Estimated by a model fitted to DFT

{"formula": "diamond-cubic Ge", "case": "complex of a vanadium interstitial defect and a vanadium interstitial defect", "xc": "ML-predicted hybrid DFT (HSE06)", "association energy (energy released on pairing) for (vanadium_i-vanadium_i)^{••} formed from vanadium_i^{•} + vanadium_i^{•} [eV]": 0.71}
{"formula": "m-ZrO2", "case": "silver–carbon defect pair (Ag_Zr–C_O)", "xc": "ML-predicted hybrid DFT (HSE06)", "association energy (energy released on pairing) for (Ag_Zr-C_O)^{••••} formed from Ag_Zr′′ + C_O^{••••••} [eV]": 3.49}